Estimated by a model fitted to DFT

ML-r2SCAN+rVV10 predicts that NiB(010) on TaS2(0001) has a work of separation of 1.34 J m⁻².

ML-r2SCAN+rVV10 gives ZrRh3(111) on LiO(0001) (remark: this method failed a lab check: work of separation) a work of separation of 3.91 J m⁻².

ML-r2SCAN+rVV10 predicts that P41212 MgAs4(101) on Pnma CaTiO3(010) has a work of separation of 0.76 J m⁻².

ML-r2SCAN+rVV10 gives CoSi(110) on YNiSb(110) (remark: this method failed a lab check: work of separation) a work of separation of 2.89 J m⁻².

ML-r2SCAN+rVV10 gives Cu(111) on NaCl(110) (rock salt structure) (remark: this method failed a lab check: a work of adhesion's change between two substrates) a work of separation of 0.56 J m⁻².

ML-r2SCAN+rVV10 predicts that InBr(010) on GeAsSe(001) has a work of separation of 0.28 J m⁻².

ML-r2SCAN+rVV10 gives Cmce Ga(111) on Fm-3m BaF2(110) (remark: this method failed a lab check: work of separation) a work of separation of 0.61 J m⁻².

ML-r2SCAN+rVV10 predicts that cubic GaN(100) on Ca2PI(10-14) has a work of separation of 2.12 J m⁻².

ML-r2SCAN+rVV10 predicts that Pt3Sn(111) on N-ended Ta2N(11−21) (remark: this method has passed no lab check, and failed one on pairs that react) has a work of separation of 2.26 J m⁻².

ML-r2SCAN+rVV10 gives NdPdBi(110) on As2Se3(010) a work of separation of 0.94 J m⁻².

ML-r2SCAN+rVV10 gives BaAg2(011) on CsAgO(101) (remark: this method failed a lab check: work of separation) a work of separation of 0.73 J m⁻².

ML-r2SCAN+rVV10 predicts that I4/m Hf5Te4(110) on Fm-3m TaN(100) has a work of separation of 1.39 J m⁻².

ML-r2SCAN+rVV10 gives YB2(11-20) on RbCl(110) (remark: this method failed a lab check: work of separation) a work of separation of 0.54 J m⁻².

ML-r2SCAN+rVV10 gives TaMoN(001) on LiI(110) (remark: this method failed a lab check: work of separation) a work of separation of 0.44 J m⁻².

ML-r2SCAN+rVV10 predicts that InSb(100) on Ge(100) has a work of separation of 1.25 J m⁻².

ML-r2SCAN+rVV10 gives IrGe(011) on SrGa4(103) a work of separation of 2.03 J m⁻².